According to ML-r2SCAN+rVV10 with HSE06 band edges, I4/mmm barium peroxide (001) with a Pm-3m ZrRh3 (110) overlayer (remark: this method failed a lab check) has an electron injection barrier of 2.33 eV.

At the ML-hybrid DFT (HSE06) level, K2HfN6H12 in R-3c shows an electronic contribution to the dielectric constant of 2.78.

According to ML-DFT (r2SCAN), the Al–Sc antisite pair in AlSc3P4 in P-43m (charge: 0) has a swap energy ΔE_swap for two nearby atoms of 0.24 eV.

According to ML-r2SCAN+rVV10 with HSE06 band edges, V(Ge) in SnBaGePN5 in P2_12_12_1 (in the growth that favours it most) (remark: further charges may be stable) has an energy of defect formation with the Fermi level at the gap centre of 5.26 eV.

According to ML-r2SCAN+rVV10 with HSE06 band edges, tungsten (110)/lanthanum aluminate (11−20) (rhombohedral perovskite type) has an electron injection barrier of 1.37 eV.

According to ML-DFT-PBEsol, Rh3O7F2 in Amm2 has a predicted energy band gap of 0.00 eV.

According to an ML model of a dielectric-dependent hybrid + spin-orbit coupling, the LaGaxIn1−xO3 (x = 0.25)/sodium antimonate heterojunction (substrate: CaZrO3(001)) (remark: this method failed a lab check) has a ΔEc (second layer relative to the first layer) of -2.83 eV.

According to an ML model of the study of a defect (r2SCAN, against HSE06's band edges), F(i) in AlGeTaO6 in P4_2nm (remark: further charges may be stable) has a defect formation energy (DFE) with EF at the center of the band gap, under defect-favoring growth conditions of 4.29 eV.

According to an ML model of a learned potential, melt-quenched amorphous Ge47Se53 has a mass density (ρ) of 4.60 g cm⁻³.

According to an ML model of a learned potential, amorphous Sc46Si45La9 oxynitride with 10% N has a mass density (ρ) of 3.50 g cm⁻³.

According to ML-HSE06 + spin-orbit coupling, the CdxMg1−xTe (x = 0.375)/cadmium telluride heterojunction (substrate: CdTe(001)) (remark: this method failed a lab check) has a ΔEc (second layer relative to the first layer) of -0.58 eV.

At the ML-HSE06 + spin-orbit coupling level, the gallium antimonide/InxAl1−xAs (x = 0.25) heterojunction (substrate: InP(001)) (remark: this method failed a lab check) shows a ΔEv (first layer relative to the second layer) of 1.20 eV.

According to ML-DFT-PBEsol, the (1 1 2) Pt6Sn2Cu6UEr surface in P4/mmm has a specific surface energy of 1.47 J m-2.

At the ML-HSE06 + spin-orbit coupling level, the InxGa1−xP (x = 0.5)/InxGa1−xP (x = 0.4375) heterojunction (substrate: In0.25Ga0.75As(001)) (remark: this method failed a lab check) shows a ΔEc (second layer relative to the first layer) of 0.01 eV.

According to ML-DFT (r2SCAN), amorphous Fe54B28Ta7W11 (remark: a learned potential made the glass) has a mass density (ρ) of 10.10 g cm⁻³.

According to ML-DFT (r2SCAN), a CaRu/a-SiO2 stack (remark: a learned potential made the glass; this method failed a lab check) has an effective work function of 3.01 eV.

At the ML-hybrid DFT (HSE06) level, CoYB2O6 in P-1 shows an electronic contribution to the dielectric constant of 4.07.

At the ML-RPBE level, the (1 0 0) CuTmBaS3 surface in Pnma shows a DFT (RPBE) adsorption energy for H* of 0.87 eV.

At the ML-r2SCAN+rVV10 level, amorphous C59H41 at 1.704 g/cm³ (remark: a learned potential made the glass) shows a Young's modulus (Y) of 93 GPa.

At the ML-PBEsol + spin-orbit coupling level, Hf5GaSn3 in P63/mcm shows a room-temperature resistivity of 65 μΩ cm.

At the ML-DFT (r2SCAN) level, Zn5Ag in I4/m shows a predicted energy band gap of 0.00 eV.

According to ML-hybrid DFT (HSE06), Bi2AuAs in R-3m has a predicted energy band gap of 0.00 eV.

According to ML-DD-r2SCANH with spin-orbit coupling, SrHBr in P2_12_12_1 has a predicted energy band gap of 6.13 eV.

At the ML-r2SCAN and r2SCAN+rVV10 level, Lu2BaTe4 in Pnma shows an electronic contribution to the dielectric constant of 7.67.